{"compound": "Ag37Bi2", "space_group": "P-3", "system": "neutral Bi vacancy, Bi-rich", "method": "ML-r²SCAN", "formation energy E_f [eV]": 0.92}
{"compound": "NiMo2O7", "space_group": "P21", "system": "neutral Ni vacancy, Ni-rich", "method": "ML-r²SCAN", "formation energy E_f [eV]": 5.48}
{"compound": "rhombohedral KPd6Se2", "space_group": "R-3m", "system": "neutral selenium vacancy, Se-rich conditions", "method": "ML-r²SCAN", "formation energy E_f [eV]": 2.39}
{"compound": "cubic Mg6Cu17Al7", "space_group": "Fm-3m", "system": "neutral copper vacancy, Cu-rich conditions", "method": "ML-r²SCAN", "formation energy E_f [eV]": 0.61}